| compound | method | predicted second layer's gap [eV] |
|---|---|---|
| ZnS/InAlAs (In content 12.5%), (001) orientation, at the in-plane lattice constant of InP | ML-HSE06 + spin-orbit coupling | 1.77 |
| InGaAs (In content 31.25%)/InAlP (In content 75%), (001) orientation, at the in-plane lattice constant of In₀.₂₅Ga₀.₇₅As | ML-HSE06 + spin-orbit coupling | 2.00 |
| In0.25Al0.75As0.25P0.75/In0.0625Al0.5625Ga0.375As0.75P0.25 on ZnTe(001) | ML-HSE06 + spin-orbit coupling | 0.98 |
| Hg₀.₅Cd₀.₅Se₀.₆₈₇₅Te₀.₃₁₂₅/In₀.₄₃₇₅Al₀.₅₆₂₅As₀.₈₇₅Sb₀.₁₂₅, (001) orientation, at the in-plane lattice constant of InP | ML-HSE06 + spin-orbit coupling | 1.33 |
| Hg₀.₀₆₂₅Zn₀.₉₃₇₅Se₀.₇₅Te₀.₂₅/Al₀.₃₇₅Ga₀.₆₂₅As₀.₇₅Sb₀.₂₅, (001) orientation, at the in-plane lattice constant of GaAs | ML-HSE06 + spin-orbit coupling | 1.43 |
| CdZnO (Cd content 12.5%)/AlGaN (Al content 56.25%), (0001) orientation, at the in-plane lattice constant of ZnO | ML-HSE06 + spin-orbit coupling | 3.75 |
| GaAsSb (Sb content 81.25%)/In₀.₃₁₂₅Al₀.₂₅Ga₀.₄₃₇₅As₀.₄₃₇₅Sb₀.₅₆₂₅, (001) orientation, at the in-plane lattice constant of InP | ML-HSE06 + spin-orbit coupling | 0.82 |
| In0.25Ga0.75P/GaAs0.75Sb0.25 on InP(001) | ML-HSE06 + spin-orbit coupling | 0.603 |
| In0.4375Ga0.5625As0.5625P0.4375/In0.1875Al0.125Ga0.6875As0.0625P0.9375 on GaAs(110) | ML-HSE06 + spin-orbit coupling | 1.98 |
| In0.125Ga0.875Sb/Ge on InP(110) | ML-HSE06 + spin-orbit coupling | 0.232 |
| In0.75Ga0.25As0.5Sb0.5/Zn0.9375Mg0.0625Se0.4375Te0.5625 on InAs(110) | ML-HSE06 + spin-orbit coupling | 1.57 |
| GaAsSb (Sb content 50%)/In₀.₇₅Al₀.₂₅As₀.₆₈₇₅Sb₀.₃₁₂₅, (001) orientation, at the in-plane lattice constant of InP | ML-HSE06 + spin-orbit coupling | 0.565 |